Surrogate-model predictions

{"compound": "ZrO2", "system": "K_int, q = +1, tetragonal", "method": "ML-r2SCAN", "rate-limiting migration barrier [eV]": 1.85}
{"compound": "TiSi2", "space_group": "Fddd", "system": "Ta(Si) diffusing via V(Si), C54", "method": "ML-estimated r2SCAN", "migration barrier [eV]": 1.63}
{"compound": "Cu2O", "space_group": "Pn-3m", "system": "Sb migration by the interstitial mechanism, cuprite, charge +3", "method": "estimated r2SCAN", "rate-limiting migration barrier [eV]": 0.99}
{"compound": "SiC", "space_group": "F-43m", "system": "vanadium migration by the vacancy mechanism, 3C, on Si's site, paired with a vacancy of Si, charge 0", "method": "surrogate DFT-r2SCAN", "migration barrier [eV]": 5}
{"compound": "CaF2", "system": "substitutional Zr on the Ca sublattice diffusing with a Ca vacancy in charge state 0, fluorite-type", "method": "ML-predicted HSE06", "migration energy [eV]": 2.66}